crystal & space group & method & predicted smallest direct gap [eV] \\
\hline
Bi$_{10}$ScY$_{3}$S$_{22}$ & C2/m, no. 12 & ML-hybrid DFT (HSE06) & 1.75 \\
Sb$_{3}$AsTe$_{6}$ & P2$_{1}$/m, no. 11 & ML-HSE06+D3 & 0.44 \\
Cr$_{3}$Cs$_{2}$Se$_{4}$ & Cm, no. 8 & ML-DFT (r2SCAN) & 0.97 \\
SnSiS$_{3}$ & C2/m, no. 12 & ML-optB86b-vdW & 1.41 \\